ML estimates (not calculations)

Formula	Space group	Functional	Result
C₄NiY₃	Immm, #71	ML-r2SCAN	phonon-limited resistivity at 300 K 49 μΩ cm
MgNiP	P4/nmm, #129	ML-HSE06	estimated band gap 0.00 eV
Ca₉Fe₃Lu₂	Cmcm, #63	ML-r2SCAN	estimated band gap 0.00 eV
V-doped Co at 600 K	-	ML-r2SCAN	free energy of segregation to grain boundaries -0.18 eV